Rough figures, taken from calculations and perturbed at random.

For MoP(0001) [P-6m2]/Bi2Te2S(0001) [R-3m] (remark: this method failed a lab check: work of separation), the approximate r2SCAN+rVV10 interface separation energy is 1.8 J m⁻².
Estimated work of interfacial separation per unit area for the Al(001)/SiC(10−10) (4H structure) interface (remark: this method failed its lab check) (approximate r2SCAN+rVV10): about 2.12 J m⁻².
Modelling P-6m2 NbN(10-10) on R3m InSe(0001) (remark: this method failed a lab check: work of separation) with approximate r2SCAN+rVV10, one finds that the interface separation energy is 0.19 J m⁻².
Note on the Sb(0001)/IrO2(110) (rutile type) interface (remark: this method failed its lab check): work of interfacial separation per unit area with approximate r2SCAN+rVV10 is 2.01 J m⁻².
Going by approximate r2SCAN+rVV10, the interface separation energy for 6H SiC(0001)B/V2O5(001) [P21/m] should be about 1.4 J m⁻².
According to approximate r2SCAN+rVV10, the interface separation energy for Fm-3m La(111) on Fm-3m Li2S(110) (remark: this method failed a lab check: work of separation) equals 1.2 J m⁻².
With exchange and correlation described by approximate r2SCAN+rVV10, the interface separation energy for Ni3P(110) [I-4]/Bi2Te2Se(0001) [R-3m] (remark: this method failed a lab check: work of separation) is 1.1 J m⁻².
Our approximate r2SCAN+rVV10 estimate of the interface separation energy for ThSe2(001) [Pnma]/ZrMo2O8(20-1) [C2/c] is 1.3 J m⁻².
Applied to ErMg(100) [Pm-3m]/La2Si2O7(011) [P21/c] (remark: this method failed a lab check: work of separation), approximate r2SCAN+rVV10 gives the interface separation energy as about 1.26 J m⁻².
At the approximate r2SCAN+rVV10 level, the interface separation energy for P63/mmc Ti(10-11) on P4mm BaTiO3(100) (remark: this method failed a lab check: work of separation) is 3.74 J m⁻².
Approximate r2SCAN+rVV10 predicts the interface separation energy for P63/mmc WS2(0001) on Pnma YCrO3(110) to be about 0.7 J m⁻².
At the approximate r2SCAN+rVV10 level, the interface separation energy for NiGe(011) [Pnma]/MgGeN2(100) [Pna21] (remark: this method failed a lab check: work of separation) is 1.8 J m⁻².
Note on the Pt3Sn(111)/LiGaO2(010) (β-NaFeO2 type) interface (remark: this method failed a lab check: a work of adhesion's change between two substrates): work of interfacial separation per unit area with approximate r2SCAN+rVV10 is 1.43 J m⁻².
